Estimates, from a fitted model

For each compound: ML-estimated highest optical mode frequency [meV]; ML-estimated hardness [HV]; ML-estimated bulk modulus [GPa]; ML-estimated formation enthalpy [eV/atom]; ML-estimated Debye temperature [K]
TaRb₂F₇: 82.2 129 18.5 -3.37 186
Ru₀.₉Au₀.₁: 32.4 421 289 0.08 463
Ti₃Pr₂Rb₂O₁₀: 104 688 107 -3.27 442
PbSrSe₂: 17.2 135 45.2 -1.36 205
Pt0.8Pb0.2O2: 90.7 1032 217 -0.69 357
BaSr2As2: 19.4 197 31.2 -1.28 204
CsAuC₁.₅Ga₀.₅: 201 243 28.0 0.04 155
MnBa₂O₄: 78.9 563 89 -2.68 342